At the ML-HSE06 + spin-orbit coupling level, In0.5625Al0.125Ga0.3125As/Hg0.4375Cd0.4375Mg0.125S0.6875Se0.3125 on AlSb(001) (remark: this method failed a lab check) shows a barrier height for holes going from In0.5625Al0.125Ga0.3125As to Hg0.4375Cd0.4375Mg0.125S0.6875Se0.3125 of 0.78 eV.

According to ML-HSE06 + spin-orbit coupling, the AlSb0.6875P0.3125–Al0.1875In0.8125As heterointerface (substrate: InP(001)) (remark: this method failed a lab check) has a barrier height for holes going from AlP0.3125Sb0.6875 to In0.8125Al0.1875As of 0.14 eV.

According to ML-HSE06 + spin-orbit coupling, the In0.3125Al0.6875As0.375Sb0.625–Ga0.25In0.75As heterointerface (substrate: GaSb(001)) (remark: this method failed a lab check) has a barrier height for holes going from In0.3125Al0.6875As0.375Sb0.625 to In0.75Ga0.25As of 0.07 eV.

At the ML-HSE06 + spin-orbit coupling level, the Al0.6875Ga0.3125As0.375P0.625–Ge0.875Si0.125 heterointerface (substrate: Si0.96875Sn0.03125(001)) (remark: this method failed a lab check) shows a barrier height for holes going from Al0.6875Ga0.3125As0.375P0.625 to Si0.125Ge0.875 of -1.25 eV.

According to ML-HSE06 + spin-orbit coupling, AlSb/AlP0.375Sb0.625 on InAs(110) (remark: this method failed a lab check) has a barrier height for holes going from AlSb to AlP0.375Sb0.625 of 0.20 eV.

According to ML-HSE06 + spin-orbit coupling, In0.625Al0.375As/In0.75Al0.25As on InP(001) (remark: this method failed a lab check) has a barrier height for holes going from In0.625Al0.375As to In0.75Al0.25As of -0.10 eV.

At the ML-HSE06 + spin-orbit coupling level, the In0.125Ga0.875As0.6875P0.3125–AlSb0.5625As0.4375 heterointerface (substrate: AlAs0.875P0.125(001)) (remark: this method failed a lab check) shows a barrier height for holes going from In0.125Ga0.875As0.6875P0.3125 to AlAs0.4375Sb0.5625 of -0.42 eV.

At the ML-HSE06 + spin-orbit coupling level, the InP–InSb0.1875As0.8125 heterointerface (substrate: InAs0.9375Sb0.0625(001)) (remark: this method failed a lab check) shows a barrier height for holes going from InP to InAs0.8125Sb0.1875 of -0.43 eV.

At the ML-HSE06 + spin-orbit coupling level, the In0.4375Ga0.5625As0.5625P0.4375–MgTe0.0625S0.9375 heterointerface (substrate: InP(001)) (remark: this method failed a lab check) shows a barrier height for holes going from In0.4375Ga0.5625As0.5625P0.4375 to MgS0.9375Te0.0625 of 1.51 eV.

According to ML-HSE06 + spin-orbit coupling, InAs/InAs0.25P0.5625Sb0.1875 on InAs0.25P0.75(001) (remark: this method failed a lab check) has a barrier height for holes going from InAs to InAs0.25P0.5625Sb0.1875 of 0.00 eV.

According to ML-HSE06 + spin-orbit coupling, the Zn0.6875Mg0.3125O–GaN heterointerface (substrate: GaN(10−10)) (remark: this method failed a lab check) has a barrier height for holes going from Mg0.3125Zn0.6875O to GaN of -0.23 eV.

At the ML-HSE06 + spin-orbit coupling level, the AlAs–GaP0.125As0.875 heterointerface (substrate: Ge(110)) (remark: this method failed a lab check) shows a barrier height for holes going from AlAs to GaAs0.875P0.125 of -0.55 eV.

According to ML-HSE06 + spin-orbit coupling, the In0.375Ga0.625As0.375P0.625–Hg0.3125Zn0.625Mg0.0625S heterointerface (substrate: GaP(001)) (remark: this method failed a lab check) has a barrier height for holes going from In0.375Ga0.625As0.375P0.625 to Hg0.3125Zn0.625Mg0.0625S of 1.08 eV.

At the ML-HSE06 + spin-orbit coupling level, the Al0.25Ga0.75As0.625Sb0.375–In0.5Al0.5As0.5P0.5 heterointerface (substrate: InP(001)) (remark: this method failed a lab check) shows a barrier height for holes going from Al0.25Ga0.75As0.625Sb0.375 to In0.5Al0.5As0.5P0.5 of 0.65 eV.

At the ML-HSE06 + spin-orbit coupling level, the Ga0.125In0.875As–InP heterointerface (substrate: ZnTe(001)) (remark: this method failed a lab check) shows a barrier height for holes going from In0.875Ga0.125As to InP of 0.30 eV.

At the ML-HSE06 + spin-orbit coupling level, the In0.0625Al0.3125Ga0.625P–GaAs heterointerface (substrate: Ge(110)) (remark: this method failed a lab check) shows a barrier height for holes going from In0.0625Al0.3125Ga0.625P to GaAs of -0.54 eV.

According to ML-HSE06 + spin-orbit coupling, Zn0.625Cd0.375S/GaAs on Ge(110) (remark: this method failed a lab check) has a barrier height for holes going from Zn0.625Cd0.375S to GaAs of -1.51 eV.

At the ML-HSE06 + spin-orbit coupling level, the GaAs–In0.0625Al0.625Ga0.3125As0.1875Sb0.8125 heterointerface (substrate: In0.125Al0.875As(001)) (remark: this method failed a lab check) shows a barrier height for holes going from GaAs to In0.0625Al0.625Ga0.3125As0.1875Sb0.8125 of -0.62 eV.

At the ML-HSE06 + spin-orbit coupling level, the In0.5Al0.125Ga0.375As–InP heterointerface (substrate: InAs0.0625P0.9375(001)) (remark: this method failed a lab check) shows a barrier height for holes going from In0.5Al0.125Ga0.375As to InP of 0.38 eV.

At the ML-HSE06 + spin-orbit coupling level, InP/Al0.25Ga0.75Sb on InP(001) (remark: this method failed a lab check) shows a barrier height for holes going from InP to Al0.25Ga0.75Sb of -1.17 eV.

At the ML-HSE06 + spin-orbit coupling level, In0.1875Ga0.8125Sb/In0.9375Ga0.0625P on InP(001) (remark: this method failed a lab check) shows a barrier height for holes going from In0.1875Ga0.8125Sb to In0.9375Ga0.0625P of 1.33 eV.

According to ML-HSE06 + spin-orbit coupling, Si0.875Sn0.125/In0.375Ga0.625P on In0.125Ga0.875As(001) (remark: this method failed a lab check) has a barrier height for holes going from Si0.875Sn0.125 to In0.375Ga0.625P of 0.43 eV.

According to ML-HSE06 + spin-orbit coupling, the ZnS0.3125Se0.1875Te0.5–Sn0.09375Si0.90625 heterointerface (substrate: GaAs(110)) (remark: this method failed a lab check) has a barrier height for holes going from ZnS0.3125Se0.1875Te0.5 to Si0.90625Sn0.09375 of -0.52 eV.

According to ML-HSE06 + spin-orbit coupling, Al0.125Ga0.875As0.5P0.5/In0.375Ga0.625P on GaAs(110) (remark: this method failed a lab check) has a barrier height for holes going from Al0.125Ga0.875As0.5P0.5 to In0.375Ga0.625P of 0.21 eV.

At the ML-HSE06 + spin-orbit coupling level, the InAs–Mg0.0625Zn0.9375Se heterointerface (substrate: InP(001)) (remark: this method failed a lab check) shows a barrier height for holes going from InAs to Zn0.9375Mg0.0625Se of 0.92 eV.

According to ML-HSE06 + spin-orbit coupling, the Al0.875In0.125As–Al0.25In0.75P heterointerface (substrate: GaAs(001)) (remark: this method failed a lab check) has a barrier height for holes going from In0.125Al0.875As to In0.75Al0.25P of 0.12 eV.

At the ML-HSE06 + spin-orbit coupling level, the In0.25Al0.375Ga0.375Sb–InSb0.125As0.875 heterointerface (substrate: InAs(001)) (remark: this method failed a lab check) shows a barrier height for holes going from In0.25Al0.375Ga0.375Sb to InAs0.875Sb0.125 of 0.41 eV.

According to ML-HSE06 + spin-orbit coupling, the In0.375Al0.1875Ga0.4375As–GaSb heterointerface (substrate: In0.375Al0.625As(001)) (remark: this method failed a lab check) has a barrier height for holes going from In0.375Al0.1875Ga0.4375As to GaSb of -1.01 eV.

According to ML-HSE06 + spin-orbit coupling, Si0.9375Sn0.0625/Si0.71875Ge0.28125 on Si0.75Ge0.25(110) (remark: this method failed a lab check) has a barrier height for holes going from Si0.9375Sn0.0625 to Si0.71875Ge0.28125 of -0.03 eV.

At the ML-HSE06 + spin-orbit coupling level, Al0.25Ga0.75Sb/InAs on InP(001) (remark: this method failed a lab check) shows a barrier height for holes going from Al0.25Ga0.75Sb to InAs of 0.62 eV.

At the ML-HSE06 + spin-orbit coupling level, the Al0.5625Ga0.4375As0.625Sb0.375–In0.5Ga0.5As0.125P0.875 heterointerface (substrate: GaAs(001)) (remark: this method failed a lab check) shows a barrier height for holes going from Al0.5625Ga0.4375As0.625Sb0.375 to In0.5Ga0.5As0.125P0.875 of 0.69 eV.

According to ML-HSE06 + spin-orbit coupling, the In0.1875Al0.8125As0.5625P0.4375–Al0.75In0.25As heterointerface (substrate: InAs(001)) (remark: this method failed a lab check) has a barrier height for holes going from In0.1875Al0.8125As0.5625P0.4375 to In0.25Al0.75As of -0.06 eV.